## CrHfVO$_{6}$ (No. 102)
ML-r2SCAN+U results
incompressibility: 221 GPa

## Sc4Sb2AsBi (P2/m)
ML-r²SCAN results
shear modulus G: 43.3 GPa

## rhodium germanide contact to β-Ga$_{2}$O$_{3}$(100)
ML-r2SCAN with HSE06 band edges results
remark: this method failed a lab check
n-type SBH: 0.58 eV

## YMo$_{2}$N$_{3}$ (No. 10), neutral N monovacancy, N-rich chemical potentials
ML-r²SCAN results
formation energy: 1.72 eV